Compound  Symmetry  Case  Functional  Remark  Result
Bi$_3$Ni$_7$Ta$_5$SrO$_{24}$  Pm$\bar{3}$m, No. 221  -  ML-G0W0 with spin-orbit coupling  -  predicted band gap 2.00 eV
InPd$_3$ intermetallic  Pm$\bar{3}$m, No. 221  -  ML-r²SCAN  -  bulk modulus 157 GPa
Lu$_3$Si$_6$N$_{11}$ (110) surface  P4bm, No. 100  from the bulk band edges  ML-r²SCAN  -  ionization energy 4.29 eV
Mo3Ta on amorphous ZrO2 with 7 O/nm² between them  -  -  ML-r²SCAN  a learned potential made the glass; this method failed a lab check  effective work function 4.26 eV
lanthanum indium nitride (La$_3$InN)  Pm$\bar{3}$m, No. 221  -  ML-r²SCAN  -  shear modulus 45.1 GPa
ruthenium telluride (RuTe$_2$)  Pnnm, No. 58  tellurium-site iridium (Ir$_{\mathrm{Te}}$), defect formation energy minimized over growth conditions  ML-r²SCAN with HSE06 band edges  further charges may be stable  formation energy with Fermi level in mid gap 2.64 eV
a-Si$_{0.68}$Ti$_{0.18}$Sr$_{0.14}$O$_{1.86}$  -  -  ML-r²SCAN  a learned potential made the glass  static dielectric constant 6.99
anti-CdI2-structured Ta$_2$C(01$\bar{1}$1) with a Ba(110) overlayer  -  -  ML-r²SCAN+rVV10  this method failed a lab check  work of separation 1.68 J/m²
HfCuRbSeS$_2$  Cmcm, No. 63  -  ML-HSE  -  predicted band gap 1.37 eV
amorphous Si52C43O5 at 2.334 g/cm³  -  -  ML-r²SCAN+rVV10  a learned potential made the glass  formation energy 0.09 eV/atom
BeSeO$_4$  F$\bar{4}$3m, No. 216  -  ML-GW (G₀W₀@r²SCAN)  -  predicted band gap 7.78 eV
LaCaPS  R3m, No. 160  -  ML-r²SCAN+rVV10  -  bulk modulus 64 GPa
ZnCdSe (43.75% Zn)/CdSTe (6.25% Te) heterostructure on Zn$_{0.375}$Cd$_{0.625}$Se(001)  -  -  ML-HSE06 with spin–orbit coupling  this method failed a lab check  electron barrier from the first layer into the second -0.14 eV
HfSnS4  Imm2  -  ML-r²SCAN+rVV10  -  mean lattice thermal conductivity with one isotope of each element at 300 K by the Boltzmann equation in r2SCAN 5.0 W/(m K)
ScIr2Si  Cmcm  (021) surface  ML-RPBE  -  adsorption energy of OOH by RPBE 2.29 eV
rhombohedral Ca$_2$PI(10$\bar{1}$4) on hexagonal GdInO$_3$(10$\bar{1}$0)  -  -  ML-r²SCAN+rVV10  this method failed a lab check  work of separation 1.27 J/m²
V$_2$O$_5$H$_3$  Cm, No. 8  -  ML-r²SCAN  -  energy of formation -1.93 eV/atom
amorphous Si36Ni32Al20Mg12 oxide  -  -  ML-r²SCAN+rVV10  a learned potential made the glass  Young's modulus 94 GPa
interface between WC and InGaP$_2$(110)  -  -  ML-r²SCAN  -  interface energy 2.32 J/m²
strontium tantalum oxide (SrTa$_2$O$_6$)  P4$_2$/mnm, No. 136  tantalum interstitial (Ta$_{\mathrm{i}}$)  ML-r²SCAN with HSE06 band edges  further charges may be stable  transition level above valence band (+1/0) 3.86 eV
interface between IrTe$_2$ and GaN(0001)  -  -  ML-r²SCAN with HSE06 band edges  this method failed a lab check  electron barrier 0.50 eV
copper hafnium oxide (Cu$_4$HfO$_4$)  P2$_1$/c, No. 14  -  ML-r²SCAN  -  hole mass 4.4 m_e
potassium tin selenide (K$_4$SnSe$_4$)  Pnma, No. 62  -  ML-r²SCAN  -  electronic permittivity 3.79
Rb$_3$Ir$_3$Zn$_4$ intermetallic  P$\bar{4}$m2, No. 115  (001) surface plane  ML-r²SCAN  -  work function 1.76 eV